{"compound": "CsCrN2", "space_group": "Fd-3m", "system": "(211) surface", "method": "ML-RPBE", "RPBE ΔE_ads(*O) [eV]": -0.6}
{"compound": "triclinic Co-Al compound Co7Al12(010)", "space_group": "#2", "method": "an ML model of the study of adsorption in HSE06+D4 (starting from r2SCAN's structures)", "energy of adsorption of oxygen from D4-corrected HSE06 [eV]": -1.4}
{"compound": "trigonal K-Mg-Ga compound KMg3Ga8(0001)", "space_group": "#156", "method": "an ML model of the study of adsorption in HSE06 (starting from r2SCAN's structures)", "ΔE_H* (HSE06) [eV]": 0.0}
{"compound": "monoclinic ThZrSc2Si8 (thorium zirconium scandium silicide)", "space_group": "#6", "system": "(012) slab", "method": "an ML model of the study of adsorption in HSE06+D4 (starting from r2SCAN's structures)", "energy of adsorption of hydrogen from D4-corrected HSE06 [eV]": -0.7}
{"compound": "hexagonal Zr10In3Sb3 (zirconium indium antimonide)", "space_group": "#189", "system": "(0001) slab", "method": "ML-RPBE", "RPBE ΔE_ads(*H) [eV]": -1.3}
{"compound": "monoclinic ordered AgGa0.5Al0.5O2(021)", "space_group": "#15", "method": "an ML model of the study of adsorption in HSE06 (starting from r2SCAN's structures)", "ΔE_H* (HSE06) [eV]": 0.0}
{"compound": "trigonal WVGeC(01-11)", "space_group": "#164", "method": "ML-RPBE", "RPBE ΔE_ads(*H) [eV]": -0.2}
{"compound": "hexagonal Y-Gd-Pd compound Y3Gd2Pd3(0001)", "space_group": "#193", "method": "an ML model of the study of adsorption in HSE06 (starting from r2SCAN's structures)", "ΔE_H* (HSE06) [eV]": -1.1}
{"compound": "HfZrMnSb3", "space_group": "R-3m", "system": "(10-11) surface", "method": "ML-RPBE", "RPBE adsorption energy of CO [eV]": -1.4}
{"compound": "tetragonal Sc-Mg-Ni compound ScMg2Ni(001)", "space_group": "#139", "method": "an ML model of the study of adsorption in HSE06 (starting from r2SCAN's structures)", "ΔE_ads(HCOO) at the HSE06 level [eV]": -3.1}
{"compound": "monoclinic Sc2Mn2Si2C(40-1)", "space_group": "#12", "method": "ML-RPBE", "RPBE adsorption energy of OH [eV]": -1.4}
{"compound": "tetragonal Mg2TiIr5B2 (magnesium titanium iridium boride)", "space_group": "#127", "system": "(100) slab", "method": "an ML model of the study of adsorption in HSE06 (starting from r2SCAN's structures)", "ΔE_ads(OH) at the HSE06 level [eV]": -1.2}